- CaSb2O4 (Pbcm), (110) surface: ML-BEEF-vdW, on RPBE's structures N adsorption energy (BEEF-vdW) 2.37 eV